EuTmCuTe3 (Cmcm) by ML-PBEsol+U → electronic dielectric constant 9.8